Estimated by a model fitted to DFT

P63/mmc V2AlC(0001) on P4/mmm MnGa(001) by surrogate r²SCAN+rVV10 → work of interfacial separation 4.74 J/m²
I4/mcm Ta2Si(112) on R-3c InF3(0001) by surrogate r²SCAN+rVV10 (remark: this method failed a lab check: work of separation) → work of interfacial separation 2.24 J/m²
HfB₂(101̄1) on a RuO₂(100) substrate by surrogate r²SCAN+rVV10 → work of interfacial separation 3.9 J/m²
RuAl(100) on a ZrSiSe(001) substrate by surrogate r²SCAN+rVV10 → work of interfacial separation 2.32 J/m²
YCu₅(0001) on a Li(111) substrate by surrogate r²SCAN+rVV10 → work of interfacial separation 2.33 J/m²
P6/mmm LaZn5(10-10) on Fd-3m Ge(111) by surrogate r²SCAN+rVV10 (remark: this method failed a lab check: work of separation) → work of interfacial separation 2.31 J/m²
Fd-3m LaPt2(110) on P6/mmm HfB2(10-11) by surrogate r²SCAN+rVV10 → work of interfacial separation 3.22 J/m²
MnIr(110) on a GaAs(111)A substrate by surrogate r²SCAN+rVV10 (remark: this method failed a lab check: work of separation) → work of interfacial separation 2.34 J/m²
Mo₂C(101) on a Mg(0001) substrate by surrogate r²SCAN+rVV10 → work of interfacial separation 2.76 J/m²
P4/mmm TiAlN2(001) [rock salt (100)] on Fm-3m NaCl(110) by surrogate r²SCAN+rVV10 (remark: this method failed a lab check: work of separation) → work of interfacial separation 0.57 J/m²
Ti₅Si₄(100) on a Ti₃B₄(001) substrate by surrogate r²SCAN+rVV10 → work of interfacial separation 3.31 J/m²
Cmcm ZrGe2(021) on Pm-3n Nb3Pt(100) by surrogate r²SCAN+rVV10 → work of interfacial separation 3.32 J/m²
AlF₃(101̄4) on a P₂O₅(100) substrate by surrogate r²SCAN+rVV10 → work of interfacial separation 0.87 J/m²
CoSi₂(110) on an Y₂O₃(110) substrate by surrogate r²SCAN+rVV10 (remark: this method failed a lab check: work of separation) → work of interfacial separation 1.58 J/m²
Fm-3m Na2Se(110) on I4/mmm Ca4Sb2O(001) by surrogate r²SCAN+rVV10 → work of interfacial separation 0.7 J/m²
Fm-3m TiN(100) on P-3m1 Ta2C(10-10) by surrogate r²SCAN+rVV10 → work of interfacial separation 3.47 J/m²